Q: What does ML-r²SCAN+rVV10 give for Lu-N-B glass (27 at.% N and 8 at.% B, balance Lu, ρ = 2.387 g/cm³) (remark: a learned potential made the glass)?
A: The Young's modulus is 101 GPa.

Task: estimate the ML-r²SCAN+rVV10 result for HfYON glass (25.3 at.% Hf, 15.5 at.% Y, 29.6 at.% O and 29.6 at.% N) (remark: a learned potential made the glass).
Answer: Young's modulus 135 GPa

Q: What does ML-r²SCAN+rVV10 give for amorphous In60Hf24Si16 oxide (remark: a learned potential made the glass)?
A: The Young's modulus is 107 GPa.

Q: What does ML-r²SCAN+rVV10 give for YHfON glass (25.3 at.% Y, 14.9 at.% Hf, 44.3 at.% O and 15.6 at.% N) (remark: a learned potential made the glass)?
A: The Young's modulus is 122 GPa.

Task: estimate the ML-r²SCAN+rVV10 result for amorphous Hf76Al19Zr5 oxide (remark: a learned potential made the glass).
Answer: Young's modulus 153 GPa

Task: estimate the ML-DFT-r2SCAN result for W-B-Si glass (33 at.% B and 6 at.% Si, balance W) (remark: a learned potential made the glass; the modulus is about 15% above a fully relaxed glass's).
Answer: Young's modulus 287 GPa

Task: estimate the ML-r²SCAN+rVV10 result for bismuth tellurium gallium aluminum oxide glass (Bi0.35Te0.34Ga0.22Al0.09O1.67) (remark: a learned potential made the glass).
Answer: Young's modulus 51.3 GPa

Q: What does ML-r²SCAN+rVV10 give for amorphous Ge67B17Co16 oxide (remark: a learned potential made the glass)?
A: The Young's modulus is 44.5 GPa.

Q: What does ML-r²SCAN+rVV10 give for amorphous B65Ti35 oxynitride with 39% N (remark: a learned potential made the glass)?
A: The Young's modulus is 99 GPa.

Q: What does ML-r²SCAN+rVV10 give for Se-Ge-As-S glass (18 at.% Ge, 15 at.% As and 14 at.% S, balance Se) (remark: a learned potential made the glass)?
A: The Young's modulus is 14.0 GPa.

Task: estimate the ML-r²SCAN+rVV10 result for amorphous In58W22Al20 oxide (remark: a learned potential made the glass).
Answer: Young's modulus 93 GPa

Task: estimate the ML-DFT-r2SCAN result for Co-Zr-Hf glass (14 at.% Zr and 9 at.% Hf, balance Co) (remark: a learned potential made the glass; the modulus is about 15% above a fully relaxed glass's).
Answer: Young's modulus 135 GPa

Q: What does ML-r²SCAN+rVV10 give for amorphous Si0.66La0.23B0.11Ox (remark: a learned potential made the glass)?
A: The Young's modulus is 62 GPa.

Task: estimate the ML-DFT-r2SCAN result for Co-Si-B glass (36 at.% Si and 21 at.% B, balance Co) (remark: a learned potential made the glass; the modulus is about 15% above a fully relaxed glass's).
Answer: Young's modulus 193 GPa

Task: estimate the ML-r²SCAN+rVV10 result for hafnium boron calcium strontium oxide glass (Hf0.58B0.2Ca0.19Sr0.03O1.68) (remark: a learned potential made the glass).
Answer: Young's modulus 110 GPa

Q: What does ML-r²SCAN+rVV10 give for amorphous Co55C29N10H6 at 2.817 g/cm³ (remark: a learned potential made the glass)?
A: The Young's modulus is 312 GPa.